{"formula": "O12H10BrCuN6", "sg": "P-1", "xc": "ML-r²SCAN+rVV10", "bulk modulus [GPa]": 19}